Properties predicted by machine learning for materials that may not exist (not simulated directly).

(110)-oriented AuGaSe2 surface in I-42d, no. 122, from the bulk band edges by ML-HSE06 => ionization energy 5.6 eV
Gd2CoF8 in C2/m, (11-1) surface, from the bulk band edges by ML-r2SCAN+U => ionization energy 7.2 eV